1. CeCl6Cu (space group P2/c, monoclinic): ML-HSE06 hybrid DFT predicted band gap 2.35 eV